Surrogate-model predictions for known or invented materials (not calculations):

[ML-r2SCAN+U and HSE06] hexagonal SrMnCuO₃ [No. 174]: ionic dielectric constant ε_ion = 8.2
[ML-r²SCAN] rhombohedral Cs₈NbPb₂F₁₅ [No. 146]: ionic dielectric constant ε_ion = 8.3
[ML-r²SCAN] monoclinic BiCuO₂ [No. 11]: ionic dielectric constant ε_ion = 21.3
[ML-r2SCAN+U and HSE06] monoclinic Mn₂Pd₃O₈ [No. 15]: ionic dielectric constant ε_ion = 4.31